Neural-network predictions for possibly hypothetical materials (not simulated directly).

ML-r2SCAN with hybrid band edges run on amorphous SiN1.04O0.44/Ge (remark: a learned potential made the glass; this method failed a lab check) finished: conduction-edge offset (barrier for electrons) = 3.11 eV
ML-r2SCAN with hybrid band edges run on amorphous PrN/GaN (remark: a learned potential made the glass; this method failed a lab check; 4f levels left out) finished: conduction-edge offset (barrier for electrons) = 0.01 eV
ML-r2SCAN with hybrid band edges run on amorphous Ta0.9Ga0.1O2.4 on Ge (remark: a learned potential made the glass; this method failed a lab check) finished: conduction-edge offset (barrier for electrons) = 1.63 eV
ML-r2SCAN with hybrid band edges run on amorphous P0.7Y0.3O1.29N0.14 on SiGe (remark: a learned potential made the glass; this method failed a lab check) finished: conduction-edge offset (barrier for electrons) = 3.43 eV
ML-r2SCAN with hybrid band edges run on amorphous In0.8Y0.2O1.5 on 4H-SiC (remark: a learned potential made the glass; this method failed a lab check) finished: conduction-edge offset (barrier for electrons) = -1.85 eV
ML-r2SCAN with hybrid band edges run on amorphous Sc0.7Zr0.3O1.65 on InGaAs2 (remark: a learned potential made the glass; this method failed a lab check) finished: conduction-edge offset (barrier for electrons) = 2.66 eV
ML-r2SCAN with hybrid band edges run on amorphous TiN0.52O1.22/InGaAs2 (remark: a learned potential made the glass; this method failed a lab check) finished: conduction-edge offset (barrier for electrons) = 1.04 eV
ML-r2SCAN with hybrid band edges run on amorphous Al0.7Hf0.3O0.66N0.66 on GaN (remark: a learned potential made the glass; this method failed a lab check) finished: conduction-edge offset (barrier for electrons) = 1.36 eV